Machine-learning estimates, not calculations

Q: What does estimated HSE06 give for Ga_Hf-Ca_Zr in HfZrO4 in Pc (compositionally ordered alloy)?
A: The binding energy (positive if they attract) (Ca_Zr(-2) + Ga_Hf(-1) → Ca_Zr–Ga_Hf(-3)) is -0.1 eV.

Task: estimate the estimated HSE06 result for F on C's site next to S on C's site in 4H-SiC in P63mc (remark: shallow levels aren't counted).
Answer: transition level above valence band (0/-1) 3.08 eV

Q: What does ML-HSE06 give for S on O's site next to Zn on Si's site in alpha-quartz SiO2 in P3221 (remark: shallow levels aren't counted)?
A: The transition level above valence band (+3/+2) is 0.56 eV.

Q: What does ML-estimated HSE06 give for S on As's site next to interstitial Cu in zinc-blende GaAs in F-43m?
A: The binding energy (positive if they attract) (S_As(+1) + Cu_i(-1) → S_As–Cu_i(0)) is 0.66 eV.

Q: What does ML-estimated r2SCAN give for interstitial Ge diffusion in zinc-blende CdTe (+4 charge state)?
A: The migration barrier is 1.23 eV.

Task: estimate the ML-r2SCAN result for N migration by the interstitial mechanism in HfO2 in P21/c (monoclinic, charge -1).
Answer: migration barrier 1.97 eV

Q: What does ML-HSE06 give for F on N's site next to interstitial H in h-BN in P63/mmc?
A: The binding energy (positive if they attract) (between neutral defects) is 3.69 eV.

Task: estimate the ML-predicted HSE06 result for Fe_Al-As_N in wurtzite AlN.
Answer: binding energy (positive if they attract) (between neutral defects) 0.54 eV

Q: What does surrogate HSE06 give for Ca on W's site next to S on W's site in 2H-WS2 in P63/mmc?
A: The binding energy (positive if they attract) (Fermi level at the valence band's top) is 1.25 eV.

Task: estimate the ML-estimated HSE06 result for F_i-C_O in MgO in Fm-3m (remark: shallow levels aren't counted).
Answer: transition level above valence band (-1/-3) 4.76 eV

Task: estimate the ML-HSE06 result for V_O-As_O in zincite (ZnO) (remark: shallow levels aren't counted).
Answer: transition level below conduction band (+1/-1) 0.46 eV

Q: What does estimated HSE06 give for Na_i-C_O in beta-Ga2O3?
A: The binding energy (positive if they attract) (between neutral defects) is 0.74 eV.

Q: What does estimated HSE06 give for Cu_Zr-Ca_Zr in monoclinic ZrO2?
A: The binding energy (positive if they attract) (Fermi level at the conduction band's bottom) is -0.78 eV.

Task: estimate the ML-predicted r2SCAN result for interstitial Mo diffusion in θ-Al2O3 (+3 charge state).
Answer: migration barrier 1.48 eV

Task: estimate the surrogate HSE06 result for H_i-Cu_i in rutile SnO2 in P42/mnm.
Answer: binding energy (positive if they attract) (Cu_i(+1) + H_i(+1) + 2 e⁻ → Cu_i–H_i(0)) 0.01 eV

Q: What does surrogate HSE06 give for V_F-Si_Ca in alpha-CaF2 (remark: shallow levels aren't counted)?
A: The transition level above valence band (+1/0) is 7.35 eV.

Q: What does surrogate HSE06 give for Au migration by the interstitial mechanism in BAs in F-43m (zinc-blende, charge -1)?
A: The migration barrier is 1.27 eV.

Q: What does estimated HSE06 give for Mg on Si's site next to interstitial Co in Si2N2O in Cmc21?
A: The binding energy (positive if they attract) (Fermi level at mid-gap) is 2.26 eV.

Q: What does ML-predicted HSE06 give for Ga on Sn's site next to Lu on Sn's site in α-SnO in P4/nmm?
A: The binding energy (positive if they attract) (Ga_Sn(-1) + Lu_Sn(-1) → Ga_Sn–Lu_Sn(-2)) is -0.13 eV.

Q: What does estimated r2SCAN give for diffusion of Si-site Te via Si vacancies in fluorite-type NiSi2?
A: The migration barrier is 1.82 eV.

Task: estimate the ML-predicted r2SCAN result for diffusion of Ti-site Ta via Ti vacancies in anatase TiO2 (-3 charge state).
Answer: migration barrier 2.77 eV

Task: estimate the ML-HSE06 result for Ga_O-Cl_O in rhombohedral perovskite LaAlO3.
Answer: binding energy (positive if they attract) (Cl_O(+1) + Ga_O(+3) → Cl_O–Ga_O(+4)) 0.03 eV

Task: estimate the estimated HSE06 result for C migration by the vacancy mechanism in Sc2O3 in Ia-3 (bixbyite, on O's site, paired with a vacancy of O, charge 0).
Answer: migration barrier 2.04 eV

Task: estimate the estimated r2SCAN result for interstitial As diffusion in wurtzite BeO (-1 charge state).
Answer: migration barrier 1.23 eV